tetragonal Pd4LaSb2 (P42/mnm) / ML-r²SCAN / formation energy from the elements -0.78 eV atom⁻¹
tetragonal Mg4Y3La (P4/mmm) / ML-r²SCAN / G-modulus 24.1 GPa
cubic TiRb3KS4 (P-43m) / ML-HSEsol / estimated electronic band gap 3.75 eV
BiGaO3/PbTi0.75Sn0.25O3 heterojunction on a (001) SrTiO3 substrate / an ML model of a dielectric-dependent hybrid with spin–orbit coupling (remark: this method failed a lab check) / ΔE_c (PbSn0.25Ti0.75O3 relative to BiGaO3) -0.51 eV
hexagonal ordered CsSn0.25Ge0.75Po2 (P63) / ML-r²SCAN+rVV10 / m_e* 0.36 mₑ
tetragonal barium trisulfide (001) with a B1 cadmium oxide (100) overlayer / ML-r²SCAN+rVV10 (remark: this method failed a lab check) / work of separation per unit area 0.41 J/m^2
amorphous Te58As5Se37 / an ML model of a learned potential / ρ 5.24 g/cm^3
(111)-oriented orthorhombic ZnLa surface (Cmcm) / ML-r²SCAN+rVV10 / E_surf 1.00 J/m^2
FrLaMnSe3 (Cmcm), (111) surface / ML-r²SCAN+rVV10 / ionization potential (IP) 4.26 eV
Al40.1Ti2.1O44.5N13.3 glass / an ML model of a learned potential / ρ 3.01 g/cm^3
vanadium ditelluride/ML zirconium diselenide junction / ML-r²SCAN+rVV10 with HSE06 band edges (remark: this method failed a lab check) / electron injection barrier 0.24 eV
monoclinic SnSbPoSF (C2/m) / ML-HSE06+D3 / clamped-ion dielectric permittivity ε(∞) 14.4
zinc telluride/In0.125Al0.125Ga0.75Sb heterojunction on a (001) MgSe substrate / ML-HSE06 with spin–orbit coupling (remark: this method failed a lab check) / ΔE_v (ZnTe relative to In0.125Al0.125Ga0.75Sb) -0.80 eV
(001)-oriented tetragonal AuCsBr2F surface (I4/mmm) / ML-r²SCAN+rVV10 / ionization potential (IP) 5.26 eV
rhombohedral scandium chloride (0001) on rhombohedral NaHoS2(0001) / ML-r²SCAN+rVV10 with HSE06 band edges (remark: 4f levels left out) / ΔE_v (ScCl3 relative to NaHoS2) -4.31 eV
TaMn3CuAs6Au3O27 (P-1) / ML-r²SCAN / G-modulus 33.5 GPa